Estimated by a model fitted to DFT

We ran ML-predicted r2SCAN+rVV10 on cubic CaO(100) on a SiO₂(001) [P4₁2₁2] substrate and found that its work of separation (WoS) is 2.56 J m⁻².